ML-r2SCAN shifted to the HSE06 gap predicts that Zr6BCl14 in Cmce has a linear absorption coefficient (direct transitions, 589 nm) of 5.2 per μm.
ML-r2SCAN+rVV10 shifted to the HSE06 gap gives PuO5Ac in Imm2 a linear absorption coefficient (direct transitions, 589 nm) of 0.0 per μm.
ML-r2SCAN+rVV10 shifted to the HSE06 gap predicts that HgIn2S4 in P-3m1 has a linear absorption coefficient (direct transitions, 589 nm) of 2.9 per μm.
ML-r2SCAN shifted to the HSE06 gap gives Ba4CsFrF12 in Pc a linear absorption coefficient (direct transitions, 589 nm) of 0.0 per μm.
ML-r2SCAN shifted to the HSE06 gap gives Li3ScV2O8 in P-1 a linear absorption coefficient (direct transitions, 589 nm) of 0.0 per μm.
ML-r2SCAN+rVV10 shifted to the HSE06 gap predicts that VHfO4F in P4/n has a linear absorption coefficient (direct transitions, 589 nm) of 0.0 per μm.
ML-r2SCAN+rVV10 shifted to the HSE06 gap predicts that Nb2Rb3AsSe11 in Cc has a linear absorption coefficient (direct transitions, 589 nm) of 5.3 per μm.
ML-r2SCAN shifted to the HSE06 gap gives ordered Li5Al0.5Ga0.5Te4 in Pmmn a linear absorption coefficient (direct transitions, 589 nm) of 0.0 per μm.
ML-r2SCAN shifted to the HSE06 gap gives KHg2Zn2P3 in R-3m a linear absorption coefficient (direct transitions, 589 nm) of 11.6 per μm.
ML-r2SCAN+rVV10 shifted to the HSE06 gap gives ordered K0.5Na0.5PbBr3 in R3 a linear absorption coefficient (direct transitions, 589 nm) of 0.0 per μm.
ML-r2SCAN+U+rVV10 shifted to the HSE06 gap predicts that ThMn6Sn2H8O16 in P-3 has a linear absorption coefficient (direct transitions, 589 nm) of 0.0 per μm.
ML-r2SCAN shifted to the HSE06 gap gives Nd6N3S4Br in Pnma a linear absorption coefficient (direct transitions, 589 nm) of 0.1 per μm.